Surrogate-model predictions for possibly hypothetical materials

ML-r²SCAN+rVV10 shifted to the HSE06 gap gives C14H13FeLuO7 (space group P-1) a direct absorption onset at α = 10 μm⁻¹ of 4.72 eV.
ML-r²SCAN+U shifted to the HSE06 gap predicts that YUCuP2O10 (space group P1) has a direct absorption onset at α = 10 μm⁻¹ of 4.17 eV.
ML-r²SCAN+rVV10 shifted to the HSE06 gap predicts that C11H14Cl2O (space group P2_1) has a direct absorption onset at α = 10 μm⁻¹ of 5.18 eV.
ML-r²SCAN+rVV10 shifted to the HSE06 gap predicts that IrF4 (space group Cmce) has a direct absorption onset at α = 10 μm⁻¹ of 2.10 eV.
ML-r²SCAN shifted to the HSE06 gap predicts that Li4Sn3F10 (space group C2/c) has a direct absorption onset at α = 10 μm⁻¹ of 4.91 eV.
ML-r²SCAN+rVV10 shifted to the HSE06 gap predicts that Rb4Y3ScS8 (space group R-3m) has a direct absorption onset at α = 10 μm⁻¹ of 3.81 eV.
ML-r²SCAN shifted to the HSE06 gap predicts that BaBi2F8 (space group C2/m) has a direct absorption onset at α = 10 μm⁻¹ of 6.31 eV.
ML-r²SCAN shifted to the HSE06 gap gives La3ZnAlS7 (space group P6_3) a direct absorption onset at α = 10 μm⁻¹ of 3.98 eV.
ML-r²SCAN+U shifted to the HSE06 gap predicts that Zn3Ni13O16 (space group Im-3m) has a direct absorption onset at α = 10 μm⁻¹ of 4.87 eV.
ML-r²SCAN shifted to the HSE06 gap predicts that K4ZnNiP4O14 (space group Pm) has a direct absorption onset at α = 10 μm⁻¹ of 6.85 eV.
ML-r²SCAN shifted to the HSE06 gap predicts that MgLu2O4 (space group P4_122) has a direct absorption onset at α = 10 μm⁻¹ of 6.46 eV.
ML-r²SCAN+U+rVV10 shifted to the HSE06 gap gives TlInUCl6 (space group C2/m) a direct absorption onset at α = 10 μm⁻¹ of 4.27 eV.
ML-r²SCAN shifted to the HSE06 gap+SOC gives K2Pb3HfS6 (space group C2/m) a direct absorption onset at α = 10 μm⁻¹ of 2.64 eV.
ML-r²SCAN+U shifted to the HSE06 gap predicts that NbOF (space group P2_1/c) has a direct absorption onset at α = 10 μm⁻¹ of 1.46 eV.
ML-r²SCAN+rVV10 shifted to the HSE06 gap predicts that KYb2NpBr8 (space group P2/m) has a direct absorption onset at α = 10 μm⁻¹ of 3.37 eV.
ML-r²SCAN shifted to the HSE06 gap gives AgGa2O(BO3)2 (space group C2) a direct absorption onset at α = 10 μm⁻¹ of 1.86 eV.
ML-r²SCAN shifted to the HSE06 gap predicts that KTl3Zn2B4O10 (space group P1) has a direct absorption onset at α = 10 μm⁻¹ of 4.56 eV.
ML-r²SCAN+U shifted to the HSE06 gap gives Sr2CrCoMo3F21 (space group C2/c) a direct absorption onset at α = 10 μm⁻¹ of 4.17 eV.
ML-r²SCAN shifted to the HSE06 gap predicts that Ca4Ga4SnS12 (space group P-42_1c) has a direct absorption onset at α = 10 μm⁻¹ of 3.98 eV.
ML-r²SCAN+rVV10 shifted to the HSE06 gap predicts that La3CdAlS7 (space group P6_3) has a direct absorption onset at α = 10 μm⁻¹ of 3.88 eV.
ML-r²SCAN+U shifted to the HSE06 gap predicts that Ca5V(PO4)6 (space group P1) has a direct absorption onset at α = 10 μm⁻¹ of 2.89 eV.
ML-r²SCAN+U shifted to the HSE06 gap gives MnGaV2O8 (space group P-1) a direct absorption onset at α = 10 μm⁻¹ of 3.85 eV.
ML-r²SCAN+rVV10 shifted to the HSE06 gap predicts that Au2Ba3Ag2F2S10 (space group C2/m) has a direct absorption onset at α = 10 μm⁻¹ of 2.68 eV.
ML-r²SCAN shifted to the HSE06 gap gives SrTm2S4 (space group Pnma) a direct absorption onset at α = 10 μm⁻¹ of 4.16 eV.